Neither calculated nor measured, every value below is a machine-learned model's estimate of what the named method would find. Some random noise has been added.

As for the P_Ga substitutional defect and an extra Ti atom between lattice sites in adjacent positions in the GaN (P63mc) lattice, the pairing energy (isolated neutral defects minus neutral pair, positive if bound) with estimated HSE06 comes out at about 0.8 eV.
Property: pairing energy (isolated neutral defects minus neutral pair, positive if bound); system: Cd at a site normally held by Si next to In on the Ge sublattice in SiGe, ordered as zinc blende (the real alloy is random); estimated HSE06 value: 0.4 eV.
Question: For the Se-on-O substitution immediately neighbouring interstitial Nb in GeO2 (P3121), what is the pair stabilization energy (energy saved by combining two neutral defects into a neutral complex) in estimated HSE06? Answer: 0.01 eV.
This section concerns amorphous SiO1.22N0.52 on Si(001) with a single N interstitial at the interface (remark: an idealized interface; a learned potential made the glass), whose interfacial segregation energy in estimated r2SCAN is -0.53 eV.
Our estimated HSE06 estimate of the pair stabilization energy (energy saved by combining two neutral defects into a neutral complex) for a single Cl atom replacing F next to substitutional C on the F site in fluorite CaF2 is 0.4 eV.
With exchange and correlation described by estimated HSE06, the neutral-interstitial binding energy for an interstitial Ag atom bound to a vacancy decorated with three Al on adjacent substitutional sites in Ge (Fd-3m) is 3.0 eV.
Turning to the 1NN complex of one Nb atom in place of a host Si atom with the V_Si defect in SiGe, ordered as zinc blende (the real alloy is random), the estimated HSE06 neutral-state binding energy amounts to 2.71 eV.
Our estimated HSE06 estimate of the total association energy (energy released when the vacancy and all dopants come together, all species neutral) for the Ga3PV complex in silicon is 5.7 eV.
Entry for one As atom in place of a host Si atom at the junction of NiGe and Si(110) (remark: an idealized interface): estimated r2SCAN interfacial segregation energy (energy at the preferred interface site, taking the semiconductor interior as zero) = -0.8 eV.
The estimated r2SCAN+rVV10 prediction for the relaxed separation work of the Al3Sc(111)/4H-type SiC(11-20) interface with N at 0.62 monolayer coverage (remark: this method failed its lab check) is 2.33 J/m².
What does estimated r2SCAN give for the segregation energy per dopant atom of the Zn-on-Si substitution placed at the amorphous Al2Ti2O7-on-Si(001) interface (remark: an idealized interface; a learned potential made the glass)? -0.26 eV.
Evaluating the segregation energy (negative when the best interface site is more stable than a site inside the semiconductor) for interstitial Pd at the plane of contact between Hf5Ge3 (Mn5Si3 type) and Si(110) (remark: an idealized interface) with estimated r2SCAN gives -2.9 eV.
Applied to one Cu atom in an interstitial position with S at a site normally held by Si as its nearest neighbour in Si (Fd-3m), estimated HSE06 gives the neutral binding energy (referenced to the two isolated neutral defects, positive if pairing is favoured) as 0.43 eV.
Evaluating the binding energy (neutral pair relative to its separate neutral parts, positive if bound) for the Pt_Ge substitutional defect and the P-on-Si substitution in adjacent positions in the SiGe lattice with estimated HSE06 gives 1.3 eV.
The value we adopt for the estimated HSE06 binding energy of the Sc interstitial in the first coordination shell of a substitutional Be atom in Si (Fd-3m) (remark: all defects neutral) is 2.22 eV.
The estimated r2SCAN value of the work of separation (relaxed, with the impurity staying on whichever surface gives the lower energy) for Ti-ended 211 MAX-type Ti2SC(0001) covered first with 1.6 B atoms per square nanometre and then with Au(111) (remark: not checked against measurements) is 3.26 J/m2.
Q: What is the estimated HSE06 pair stabilization energy (energy saved by combining two neutral defects into a neutral complex) for the V_W defect next to Ti occupying one W site in bulk 2H-WSe2? A: about 0.4 eV.
